Surrogate-model predictions for materials that may not exist.

With ML-HSE06 with spin–orbit coupling, we obtain for In0.25Ga0.75As0.4375P0.5625/AlAs on GaAs(110) (remark: this method failed a lab check) a conduction-band edge of the second layer above that of the first layer of 0.03 eV. Calculations on the In0.1875Al0.0625Ga0.75As/InAs heterojunction grown on Ge0.875Sn0.125(001) with ML-HSE06 with spin–orbit coupling (remark: this method failed a lab check) yield a conduction-band edge of the second layer above that of the first layer of -0.40 eV.